Approximate values from a learned model for real and hypothetical materials

At the ML-r2SCAN+rVV10 level, the ZrTe2/monolayer ZrS2 junction shows an unrelaxed work of separation W_sep of 0.24 J m⁻².
According to ML-r2SCAN+rVV10, the In(101)/monolayer WS2 junction has an unrelaxed work of separation W_sep of 0.40 J m⁻².